Ti5Si3(10−10) with an Os(0001) overlayer by ML-r2SCAN+rVV10 (remark: this method failed a lab check) -> work of separation 5.09 J/m²